Output of a DFT surrogate for materials that may not exist (not first-principles results).

compound; symmetry; functional; remark; highest Γ-point phonon frequency [cm^-1]
V2Ra2O7; R-3; ML-r2SCAN; without LO-TO splitting; 923
Fe4Ca2LiP13; C2/c; ML-r2SCAN; without LO-TO splitting; 495
FeP3PbO11; I-42m; ML-r²SCAN+U; without LO-TO splitting; 1194
AuTi3KCs3C4O12; P-3c1; ML-r2SCAN; without LO-TO splitting; 1624
SrB4O6F2; P-1; ML-r2SCAN; without LO-TO splitting; 1476
SrBr2·H2O; Pnma; ML-r2SCAN; without LO-TO splitting; 3754
V4Li3K2F24; P212121; ML-r²SCAN+U; without LO-TO splitting; 767
Ge3TaAl3O13; R3; ML-r2SCAN; without LO-TO splitting; 939
Al4La2Ba6O15; Cc; ML-r2SCAN; without LO-TO splitting; 816
VRbOCl4; C2; ML-r²SCANh; without LO-TO splitting; 852
Sr6PCrSc6O18; R-3; ML-r²SCAN+U; without LO-TO splitting; 809
Cu2GeIrF12; Cmce; ML-r2SCAN; without LO-TO splitting; 694